crystalline Ti3AlN4 on amorphous ZrO2 | ML-r²SCAN (remark: a learned potential made the glass; this method failed a lab check) | effective work function: 3.61 eV
β-Al0.5In0.25Ga1.25O3/β-Al1.25Ga0.75O3 interface, coherently strained to (010)-oriented β-Al0.25In0.25Ga1.5O3 | an ML model of a dielectric-dependent hybrid + spin-orbit coupling (remark: this method failed a lab check) | valence-band edge of β-Al0.5In0.25Ga1.25O3 above that of β-Al1.25Ga0.75O3: 0.16 eV